Values estimated by a neural network for materials that may not exist (not calculations)

Formula	Space group	Case	Theory	Vacuum work function [eV]
(10-11) Al3RhSc2 surface	R-3m	-	ML-r²SCAN	3.5
HfRh2Si2	I4/mmm	(001) surface	ML-r²SCAN	3.6
(110) GdFe7 surface	Fm-3m	-	ML-DFT-LDA	4.0
InHf5C6	C2/m	(131) surface	ML-r²SCAN	4.3
Mg2Zr4TiGe5	R-3m	(0001) surface	ML-r²SCAN	3.2
(100) In3AuSr2 surface	Cm	-	ML-r2SCAN+rVV10	2.9
(011) Ga2Au2Ba surface	Cmcm	-	ML-r²SCAN	3.5
(10-11) Fe3Ta2Ge surface	R-3m	-	ML-r²SCAN	4.0